ML-DFT (r2SCAN) predicts that the largely disordered Sr$_3$Hf/a-HfO$_2$ interface, with 2 interfacial O atoms per nm² (remark: a learned potential made the glass) has a work of adhesion W$_{ad}$ for rigid separation of 3.24 J/m².
ML-DFT (r2SCAN) gives the crystalline TiZrC$_2$/a-HfO$_2$ interface, with 2 interfacial O atoms per nm² (remark: a learned potential made the glass; this method failed a lab check) an effective work function of 3.49 eV.
ML-DFT (r2SCAN) gives ZrTaO$_4$F [C2/m, monoclinic] (remark: without LO-TO splitting) a maximum zone-center phonon frequency (no LO-TO splitting) of 931 cm⁻¹.
ML-DFT (r2SCAN) predicts that a (210)-oriented SrBaGe$_2$O$_6$ surface [Pmn2$_1$, orthorhombic] has an IP of 6.02 eV.
ML-DFT (r2SCAN) predicts that the (310) surface of CsCa2AcMg8Al8N16 [I4/m] has an IP of 2.80 eV.
ML-DFT (r2SCAN) predicts that LiAcS$_2$ [P2$_1$/c, monoclinic] (remark: without LO-TO splitting) has a maximum zone-center phonon frequency (no LO-TO splitting) of 383 cm⁻¹.
ML-DFT (r2SCAN) predicts that Sn$_4$SbO$_6$(AsO$_4$)$_3$ [Cm, monoclinic] has an estimated VBM–CBM gap of 2.15 eV.
ML-r²SCAN+rVV10 gives the Ca(111)–TaC(110) (rock salt type) interface (remark: this method failed a lab check) an interface separation energy of 3.20 J/m².
ML-r²SCAN+rVV10 gives C$_{20}$H$_{16}$Br$_2$ [P$\bar{1}$, triclinic] (calculated at 300 K) a lattice contribution to thermal conductivity in the isotopically pure limit of 1.60 W/mK.
ML-DFT (r2SCAN) predicts that a (001)-oriented NdScSi surface [I4/mmm, tetragonal] has a surface energy per unit area of 0.74 J/m².
ML-r²SCAN+rVV10 gives a (100)-oriented Cu$_3$Ag$_2$Au$_5$Se$_{15}$ surface [I4mm, tetragonal] a work function Φ of 5.26 eV.
ML-DFT (r2SCAN) gives Ag$_2$Au$_9$Sb [P4/mmm, tetragonal] a shear modulus of elasticity of 17.1 GPa.
ML-hybrid DFT (HSE06) gives a (101)-oriented MgGa$_2$GeP$_4$ surface [I$\bar{4}$2m, tetragonal] (from the bulk band edges) an IP of 5.35 eV.
ML-r²SCAN with HSE06 band edges predicts that CuGa2 on AlAs(110) (remark: this method failed a lab check) has an n-type Schottky barrier height of 1.02 eV.
ML-r²SCAN+rVV10 with HSE06 band edges gives a film of rock-salt LiF(100) on cubic PbSe(100) a band offset VBM(LiF) − VBM(PbSe) of -5.16 eV.
ML-DFT (r2SCAN) predicts that glassy In$_{0.57}$Si$_{0.3}$Zn$_{0.13}$O$_{1.585}$ (remark: a learned potential made the glass) has a total dielectric constant (electronic + ionic) of 11.7.